These calculated values have been blurred a little, so none is exact.

With approximate PBE0, the charge-state transition level (+2/−1) referenced to the VBM for magnesium at the hafnium position paired with carbon at the oxygen position in hafnium zirconium oxide HfZrO$_4$ (Pc, no. 7, an ordered alloy) is about 4.16 eV.
With approximate HSE06 hybrid DFT, the complex binding energy ($\mathrm{Al_{Si}}$′ + $\mathrm{Va_{Si}}$′ -> ($\mathrm{Al_{Si}}$-$\mathrm{Va_{Si}}$)′′, energy cost of separating the pair) for the aluminum–vacancy pair in Si is about 0.8 eV.
If approximate PBE0 is used for F on O's site next to N on O's site in HfO2 (Pca21), the resulting metastable charge-state transition level (+3/+2) referenced to the VBM is 1.90 eV.
Using approximate HSE06 hybrid DFT, we find that the complex binding energy (neutral pair from neutral constituents, energy cost of separating the pair) for interstitial hydrogen paired with silver at the zinc position in zinc oxide ZnO is 2.1 eV.
The approximate r²SCAN+rVV10 with HSE06 band edges prediction for the conduction band offset E$_c$(top layer) − E$_c$(bottom layer) of SnS on GaTe is 0.54 eV.
Within the approximate r2SCAN meta-GGA approximation, the unrelaxed work of adhesion for crystalline MoTaC$_2$/amorphous Al$_2$O$_3$, with 7 interfacial O atoms per nm² (remark: a learned potential made the glass) takes the value about 1.58 J/m2.
Using approximate HSE06 + SOC, we find that the conduction band offset E$_c$(second layer) − E$_c$(first layer) for an InAsP (68.75% P)/InAlP (56.25% In) heterostructure on a (001) InP substrate is 0.7 eV.
The approximate HSE06 (Ansatz, unrelaxed, k points: 2) prediction for the shift in the Schottky barrier for electrons of P_Si in the film at the a-Co$_{0.50}$Si$_{0.50}$/Si interface (sample 2, site 1, neighbors: 1 Co, 4 Si) is -0.31 eV.
In the approximate r2SCAN meta-GGA description of N in place of As at the interface of AlAs on GaAs(001) (1.56×10¹⁴ per cm²), the E$_{rel}$ (As site, AlAs interior, main interface site = 0) is about 0.0 eV.
